Machine-learning estimates, not calculations

1. ZrO2 (P21/c), C atom at an interstitial site in charge state 0, monoclinic: surrogate HSE06 migration barrier 2.1 eV